Ca3 Ni7 Pd2 (R-3m, rhombohedral) | ML-DFT (r2SCAN) | ν 0.31
Na3 P1 (P63/mmc, hexagonal) | ML-r2SCAN+rVV10 | ν 0.23
La1 Ti2 (P6/mmm, hexagonal) | ML-DFT (r2SCAN) | ν 0.30
HfTa5Co4 (P4/mmm) | ML-DFT (r2SCAN) | ν 0.32
YNi4Zn3 (R-3m) | ML-DFT (r2SCAN) | ν 0.36
Sr2NiIr3Ge4 (P-4m2) | ML-DFT (r2SCAN) | ν 0.39
BaNbSi (P4/nmm) | ML-DFT (r2SCAN) | ν 0.27
Bi1 In2 Mg1 O6 (Cm, monoclinic) | ML-DFT (r2SCAN) | ν 0.32
Ba3 Fe2 Ge3 O12 (Ia-3d, cubic) | ML-r2SCAN+U | ν 0.30
CuHAsO4 (R-3) | ML-DFT (r2SCAN) | ν 0.28
Ag3 Sb1 Se4 (I-42m, tetragonal) | ML-DFT (r2SCAN) | ν 0.40
B1 In6 Sc10 (P-31m, trigonal) | ML-DFT (r2SCAN) | ν 0.24
As1 H2 Nd1 O3 (Pna21, orthorhombic) | ML-DFT (r2SCAN) | ν 0.28
As1 C2 Mo4 Sn1 (P-6m2, hexagonal) | ML-DFT (r2SCAN) | ν 0.30
MgAu4Zn2Sb (R-3m) | ML-DFT (r2SCAN) | ν 0.42
Al1 Au2 Fe4 Ir2 Zr1 (P4mm, tetragonal) | ML-DFT (r2SCAN) | ν 0.35
C1 In4 Pt4 S4 Sb3 (Imm2, orthorhombic) | ML-DFT (r2SCAN) | ν 0.34
Cu1 Ga2 Sr1 Ti1 (Imm2, orthorhombic) | ML-DFT (r2SCAN) | ν 0.26
Ga4 Ir6 O19 (I23, cubic) | ML-DFT (r2SCAN) | ν 0.31
Mn2Te2S (I4/m) | ML-r2SCAN+rVV10 | ν 0.32
C1 Ge1 Zr6 (R-3, rhombohedral) | ML-DFT (r2SCAN) | ν 0.31
Gd3 Mg4 Te8 (C2/m, monoclinic) | ML-DFT (r2SCAN) | ν 0.25
Ir5 Ni1 Sc4 Y4 Zn1 (Pccm, orthorhombic) | ML-DFT (r2SCAN) | ν 0.34
Mg1 Pt5 Zn2 (I4/mmm, tetragonal) | ML-DFT (r2SCAN) | ν 0.33
Ca3 Ir1 N1 (Cmcm, orthorhombic) | ML-DFT (r2SCAN) | ν 0.29
Ce8CuNi7Sn8 (I4/mmm) | ML-DFT (r2SCAN) | ν 0.31
Cu5 Ga1 La3 Mg12 Sc9 (Cm, monoclinic) | ML-DFT (r2SCAN) | ν 0.29
Ag1 Sr2 Te3 (Cmcm, orthorhombic) | ML-r2SCAN+rVV10 | ν 0.38
Ca1 Co1 Sn1 (P4/nmm, tetragonal) | ML-r2SCAN+rVV10 | ν 0.24
Ga1 La1 O2 (C2/m, monoclinic) | ML-DFT (r2SCAN) | ν 0.29
Au4 Ga1 Zn1 (C2/m, monoclinic) | ML-DFT (r2SCAN) | ν 0.44
SrSb2F8 (C2/m) | ML-r2SCAN+U+rVV10 | ν 0.32